Predictions of a model fitted to DFT for materials that may not exist

## monoclinic NaAl4O5(OH)3 (#8)
ML-DFT-r2SCAN results
ε(0): 9

## trigonal Sr3Fe3Ge2TaO14 (#150)
ML-DFT-r2SCAN results
ε(0): 19

## tetragonal Nb2Co2GaSb (#122)
ML-DFT-r2SCAN results
ε(0): 34

## monoclinic BaMn2NbCdO8 (#4)
ML-r2SCAN+U, with PBEsol+U's ε∞ results
ε(0): 36

## orthorhombic Ga3CuSn3Pb7O26 (#65)
ML-DFT-r2SCAN results
ε(0): 19

## trigonal Cs2MnGeCl6 (#156)
ML-r2SCAN+U+rVV10 and HSE06 results
ε(0): 12

## SrSnS3 (Pnma)
ML-r2SCAN and r2SCAN+rVV10 results
ε(0): 16

## Ca3Al16ZnS4O23 (I-43d)
ML-DFT-r2SCAN results
ε(0): 8

## cubic Zn2GeO4 (#227)
ML-DFT-HSE06 results
ε(0): 12

## monoclinic K4V2O5Se2 (#12)
ML-PBE0 results
ε(0): 8

## trigonal Ba3CdNb2O9 (#164)
ML-DFT-r2SCAN results
ε(0): 67

## tetragonal Ge7Se12F4 (#81)
ML-r2SCAN and r2SCAN+rVV10 results
ε(0): 7